ML-RPBE gives a (10$\bar{1}$0) slab of NbTiB$_{4}$ (P6/mmm) a DFT-RPBE adsorption energy E$_{ads}$ of O of -1.75 eV. ML-r2SCAN+rVV10 gives ordered Ba$_{0.25}$Ca$_{0.75}$Se (P4/mmm) a G-modulus of 30.5 GPa. ML-r2SCAN+rVV10 with HSE06 band edges gives I-43d Bi4Ge3O12(110) on P63/mmc MoTe2(0001) a valence band discontinuity ΔE$_{v}$ (positive if higher in Bi$_{4}$Ge$_{3}$O$_{12}$) of -2.13 eV. ML-r2SCAN+rVV10 gives the PtCoO$_{2}$(01$\bar{1}$2)/CaF$_{2}$(111) interface (remark: this method failed a lab check) a work of interfacial separation of 0.79 J/m^2. ML-DFT-r2SCAN gives a VSn$_{2}$/AlGaN$_{2}$(10$\bar{1}$0) Schottky junction a specific interface energy γ$_{i}$ of 1.53 J/m^2. ML-DFT-r2SCAN predicts that Au3Ga on amorphous HfO2 (remark: a learned potential made the glass) has an unrelaxed W$_{sep}$ of 1.01 J/m^2. ML-r2SCAN with HSE06's shift predicts that amorphous Ca35B33Si32 oxide (remark: a learned potential made the glass; this method failed a lab check) has an estimated Tauc gap of 6.68 eV. ML-r2SCAN+rVV10 gives a (101) slab of lutetium niobate (I4$_{1}$/amd) a VBM depth below vacuum of 6.37 eV. ML-DFT-HSE06 gives the point defect W$_\text{Bi}$ in BiYO$_{4}$ (P2/c) (remark: further charges may be stable) an ε(0/+) − E$_{v}$ of 2.19 eV. ML-r2SCAN+rVV10 predicts that the HfSiS/α-In$_{2}$Se$_{3}$ monolayer (octahedral In down) junction has an unrelaxed work of adhesion of 0.33 J/m^2. ML-r2SCAN, quasi-harmonic to first order predicts that Sn$_{3}$Ag$_{8}$Ga$_{2}$La$_{9}$Li$_{2}$ (P4/mmm) has an average linear CTE at 300 K (r2SCAN) of 15.9 ×10⁻⁶ K⁻¹. ML-DFT-r2SCAN predicts that NiLa$_{4}$GeO (Cmcm) has an intraband plasma frequency of 1.63 eV.